Estimates from a network trained on simulations for real and hypothetical materials (not first-principles results).

Calculations on Cu2HgSrTe4 (space group I-42m) with ML-r2SCAN+rVV10 (remark: probably metallic, and in good metals electrons carry most of the heat) yield a minimum phonon thermal conductivity of 0.320 W/m-K.
Calculations on Fe5Pt2 (space group I4/mmm) with ML-r2SCAN yield an imaginary dielectric function ε2 (interband only) at 0.5 eV of 69.
Calculations on CaSrVS4 (space group P21/m) with ML-r2SCAN+rVV10 yield a modulus of hydrostatic compression of 39 GPa.
With ML-r2SCAN+rVV10, we obtain for Ba5Zn3Cu4Pd (space group R3m) a stiffness coefficient c33 of 34 GPa.
Calculations on ScLuSe3 (space group Cmcm) with ML-r2SCAN+rVV10 yield a density-of-states mass md* for holes of 0.50 m0.
Calculations on C12H16Br2N4NiO4 (space group P21/c) with ML-r2SCAN+rVV10 shifted to the HSE06 gap yield a RI at 589 nm of 1.77.
With ML-r2SCAN+rVV10 with HSE06 band edges, we obtain for Cmc21 Cs2S3(010) on P-1 CaGe2O5(10-1) a band offset CBM(Cs2S3) − CBM(CaGe2O5) of 0.24 eV.
With ML-r2SCAN+U and HSE06, we obtain for In2AmCrO6 (space group P21/c) a highest LO frequency of the IR-active modes of 656 cm⁻¹.